Machine-learning estimates for materials that may not exist (not simulated directly).

Calculations on the TiZn3/AlGaN2(000-1) contact with ML-r2SCAN with HSE06 band edges (remark: this method failed a lab check) yield an E_c − E_F at the interface of 1.90 eV.